Machine-learning estimates, not calculations

{"formula": "cubic MgO (magnesium oxide)", "sg": "Fm-3m", "case": "pair made of sodium at the magnesium position and a vanadium interstitial defect", "xc": "ML-estimated HSE06", "remark": "shallow levels aren't counted", "ε(0/+) − Ev [eV]": 4.43}
{"formula": "hexagonal GaN", "case": "Na replacing a Ga atom paired with a V_Ga vacancy", "xc": "ML-predicted HSE06", "remark": "shallow levels aren't counted", "transition level above valence band (-1/-2) [eV]": 2.11}
{"formula": "3C-SiC", "sg": "F-43m", "case": "first-neighbour pair formed by O occupying one C site and substitutional Mg on the C site", "xc": "surrogate HSE06", "remark": "shallow levels aren't counted", "E(+1/0) − E_VBM [eV]": 0.97}
{"formula": "corundum (Al2O3)", "case": "single Fe atom replacing Al immediately neighbouring Nb substituting for Al", "xc": "ML-predicted HSE06", "remark": "shallow levels aren't counted", "transition level above valence band (0/-1) [eV]": 5.58}
{"formula": "c-Si", "case": "Pt on Si's site next to interstitial Cu", "xc": "ML-predicted HSE06", "remark": "shallow levels aren't counted", "0/-1 thermodynamic level (from VBM) [eV]": 0.84}
{"formula": "monoclinic HfO2", "sg": "P21/c", "case": "Zr occupying one Hf site directly beside the Na-on-Hf substitution", "xc": "surrogate HSE06", "remark": "shallow levels aren't counted", "0/-1 thermodynamic level (from VBM) [eV]": 0.85}
{"formula": "low quartz (SiO2)", "case": "vacancy on the O sublattice with As at a site normally held by O as its nearest neighbour", "xc": "ML-HSE06", "remark": "shallow levels aren't counted", "E(+4/+3) − E_VBM [eV]": 0.04}
{"formula": "h-BN", "sg": "P63/mmc", "case": "nearest-neighbor pair of a Si_B substitution and an As atom occupying a B site", "xc": "estimated HSE06", "remark": "shallow levels aren't counted", "transition level above valence band (+1/0) [eV]": 3.42}
{"formula": "wurtzite zinc oxide", "sg": "P63mc, hexagonal", "case": "Y dopant on a Zn site next to vanadium in an interstitial position", "xc": "ML-predicted HSE06 hybrid DFT", "remark": "shallow levels aren't counted", "trap level Et − Ev (2+/1+) [eV]": 2.37}
{"formula": "SiGe, ordered as zinc blende (the real alloy is random)", "case": "Na interstitial beside Bi at a Ge site", "xc": "ML-HSE06", "remark": "shallow levels aren't counted", "+2/0 level, VBM-referenced [eV]": 0.89}
{"formula": "beta-Ga2O3", "sg": "C2/m", "case": "Fe_i interstitial beside a Mo_Ga substitution", "xc": "ML-estimated HSE06", "remark": "shallow levels aren't counted", "transition level above valence band (+1/0) [eV]": 3.78}
{"formula": "monoclinic ZrO2", "sg": "P21/c", "case": "gallium in place of one zirconium atom next to indium replacing a zirconium atom", "xc": "estimated HSE06", "remark": "shallow levels aren't counted", "ε(+1/0) above the valence band maximum [eV]": 0.42}
{"formula": "Hf0.5Zr0.5O2 in hafnia's polar orthorhombic form, with Hf and Zr in alternate (001) planes", "case": "complex of silver substituting for hafnium and a Co_i interstitial", "xc": "surrogate HSE06", "remark": "shallow levels aren't counted", "thermodynamic charge transition level (-1/-2) from the valence band [eV]": 3.42}
{"formula": "sinoite (Si2N2O)", "case": "nearest-neighbor pair of a W_Si substitution and S replacing an O atom", "xc": "surrogate HSE06", "remark": "shallow levels aren't counted", "+2/+1 charge-state transition energy above the VBM [eV]": 2.11}